According to ML-DFT (r2SCAN), the crystalline MoNi/HfSiO₄ interface (remark: a learned potential made the glass) has an unrelaxed interfacial separation energy per unit area of 1.73 J/m². At the ML-DFT (r2SCAN) level, the crystalline PtC/ZrO₂ interface (remark: a learned potential made the glass) shows an unrelaxed interfacial separation energy per unit area of 1.94 J/m². At the ML-DFT (r2SCAN) level, largely disordered NiTl on amorphous HfO2 with 4.5 O/nm² between them (remark: a learned potential made the glass) shows an unrelaxed interfacial separation energy per unit area of 1.75 J/m². At the ML-DFT (r2SCAN) level, the AuIr/Al₂O₃ interface (remark: a learned potential made the glass) shows an unrelaxed interfacial separation energy per unit area of 0.62 J/m². According to ML-DFT (r2SCAN), the GaRu/HfO₂ interface (remark: a learned potential made the glass) has an unrelaxed interfacial separation energy per unit area of 1.10 J/m². At the ML-DFT (r2SCAN) level, the largely disordered La₃Ru/Al₂O₃ interface (remark: a learned potential made the glass) shows an unrelaxed interfacial separation energy per unit area of 3.56 J/m². At the ML-DFT (r2SCAN) level, Ni3Ta on amorphous Al2O3 (remark: a learned potential made the glass) shows an unrelaxed interfacial separation energy per unit area of 1.80 J/m². According to ML-DFT (r2SCAN), largely disordered TaY on amorphous Al2O3 with 4.5 O/nm² between them (remark: a learned potential made the glass) has an unrelaxed interfacial separation energy per unit area of 3.57 J/m².